# A fitted model's guesses for known or invented materials (not calculations)

cubic Y3BiS6 (Fm-3m, No. 225) was studied in ML-r2SCAN+rVV10, where its effective hole mass equals 0.9 m_e.
trigonal Al(NH3)PO4 (P3, No. 143) was studied in ML-r2SCAN+rVV10, where its effective hole mass equals 8 m_e.
triclinic Fe6H5NO7PbS (P-1, No. 2) was studied in ML-r2SCAN+rVV10, where its effective hole mass equals 22 m_e.
CrInSbO4 (C2/m) was studied in ML-r2SCAN+U, where its effective hole mass equals 3 m_e.